Machine-learning estimates, not calculations

## film of MnPt(110) (P4/mmm) on CaGa4O7(100) (C2/c)
ML-estimated r2SCAN+rVV10 results
remark: this method failed a lab check: work of separation
separation work: 1.95 J/m2

## I4/mmm NbPd3(112) on Cmcm BaPdS2(110)
ML-estimated r2SCAN+rVV10 results
remark: this method failed a lab check: work of separation
separation work: 1.54 J/m2

## film of Nb3Se4(10-10) (P6_3/m) on V2AlC(0001) (P6_3/mmc)
ML-estimated r2SCAN+rVV10 results
separation work: 2.35 J/m2

## Cu(111) on B-ended W2B(001) (CuAl2 structure)
ML-estimated r2SCAN+rVV10 results
remark: this method has passed no lab check, and failed one on pairs that react
ideal work of separation (W_sep): 3.47 J/m2